Machine-learned estimates follow: all values approximate what the named method would give, and none is a calculation or measurement. Some random noise has been added.

For LiTaO3 (10-10) covered first with 6.4e14 fluorine atoms per square centimetre and then with Sn (100) (remark: this method failed a lab check: a work of adhesion's change between two substrates), we find the ML-r2SCAN+rVV10 relaxed adhesion energy (work per area to split the interface, minimized over which surface keeps the impurity) to be 1.0 J/m2.
Going by ML-HSE06 hybrid DFT, the E_bind for neutral defects (energy released on pairing) for a substitutional arsenic atom next to a substitutional copper atom in Si should be about 1.7 eV.
For a system consisting of the Ag (001)-on-WSi2 (001) interface carrying chlorine impurities at 6.5e14 cm⁻² (remark: this method has passed no lab check, and failed one on pairs that react), the ML-r2SCAN+rVV10 relaxed separation work (lower of the values for leaving the impurity on the film or on the substrate) is about 0.90 J/m2.
The value we adopt for the ML-r2SCAN+rVV10 relaxed interfacial work of separation of an interface holding an amount of oxygen equivalent to 2/3 ML between TiAl (101) and polar orthorhombic hafnia-type HfO2 (210) (remark: this method failed a lab check: a work of adhesion's change between two substrates) is 1.0 J/m2.
Using ML-r2SCAN meta-GGA, we find that the minimum segregation energy (interface minus semiconductor interior, at the most favourable site) for one arsenic atom in place of a host Ge atom in the interfacial region of Pd2Ge/Ge (111) (remark: an idealized interface) is -1.29 eV.
Here the binding energy of the complex (neutral defects, positive if bound) for substitutional zirconium on the silicon site adjacent to substitutional tungsten on the germanium site in zincblende Si₀.₅Ge₀.₅ (ordered alloy) is given by ML-HSE06 hybrid DFT as about 1.72 eV.
